Approximate values from a learned model for known or invented materials

fcc Ag(110) on tetragonal SnO₂(110)
functional: ML-r2SCAN+rVV10 with HSE06 band edges
remark: this method failed a lab check
n-type Schottky barrier height: -0.22 eV

MoNi4 on ZnTe(001)
functional: ML-r2SCAN with HSE06 band edges
remark: this method failed a lab check
n-type Schottky barrier height: 1.48 eV

In₅AsSe₉ [No. 148]
functional: ML-DFT-HSE06
predicted band gap: 0.96 eV

AgLiHgSiS4 [I-4]
functional: ML-DFT-r2SCAN
hole effective mass: 1.46 m_e

Al9InGa2 [P-1]
functional: ML-DFT-r2SCAN
ΔHf: 0.09 eV atom⁻¹

V₅Mn [No. 65], (010) facet
functional: an ML model of the study of adsorption in HSE06+D4 (starting from r2SCAN's structures)
E_ads(Cl) from HSE06+D4: -2.73 eV

KBe₅Al₄B₁₁O₂₈ [No. 3]
functional: ML-DFT-r2SCAN
shear modulus μ: 135 GPa

Y₈PdGe₃Te₄ [No. 166], neutral V_Ge center, Ge-rich limit
functional: ML-DFT-r2SCAN
defect formation enthalpy ΔHf: 2.95 eV

Cd₀.₈₇₅Mg₀.₁₂₅S₀.₈₁₂₅Se₀.₁₈₇₅/InAs heterostructure, pseudomorphic on GaSb(001)
functional: ML-HSE06 with spin–orbit coupling
remark: this method failed a lab check
Ec(InAs) - Ec(Cd₀.₈₇₅Mg₀.₁₂₅S₀.₈₁₂₅Se₀.₁₈₇₅): -0.50 eV

Mg2MnAl4Bi2Se12 [Pc]
functional: ML-DFT-HSE06
clamped-ion dielectric permittivity ε(∞): 6.06

Sr₆ZrSe₈ [No. 225]
functional: ML-r2SCAN and r2SCAN+rVV10
static k value: 11.4

MnNiGe [No. 156]
functional: ML-DFT-r2SCAN
ΔHf: -0.24 eV atom⁻¹